Machine-learned estimates follow: all values approximate what the named method would give, and none is a calculation or measurement. Some random noise has been added.

We consider an interface holding Si impurities at 8.3e14 cm⁻² between Re(0001) and MnP-type PdSi(011) (remark: this method has passed no lab check, and failed one on pairs that react), for which the ML-estimated r2SCAN+rVV10 work of adhesion (energy per area to part the interface into relaxed surfaces, leaving the impurity where the energy is lower) is 2.72 J/m².
When Ni(111) deposited over 11.8 O atoms per square nanometre on rock salt-type VN(110) (remark: not checked against measurements) is treated with ML-estimated r2SCAN, the work of separation (relaxed, with the impurity staying on whichever surface gives the lower energy) is about 0.7 J/m².
The predicted film-substrate work of separation (including relaxation, with the impurity remaining on the surface where it is more stable) for Al(111)/antifluorite-type Li2O(111) with 3.2 B atoms per square nanometre between film and substrate (remark: this method failed a lab check: a work of adhesion's change between two substrates), using ML-estimated r2SCAN+rVV10, is 1.0 J/m².
Evaluating the work of separation (relaxed separated slabs minus the joined interface, per unit area, with the impurity on its preferred side) for Ni(111) on Si3N4(0001) (α-silicon nitride structure) with 3.9 atoms of Cl per square nanometre trapped beneath the film (remark: not checked against measurements) with ML-estimated r2SCAN gives about 0.2 J/m².
Checked the ML-estimated r2SCAN impurity-modified work of separation for the Re(0001)/anti-anatase-type Mo2N(001) interface with 6.7 atoms of N per square nanometre (remark: not checked against measurements) and got 2.7 J/m2.
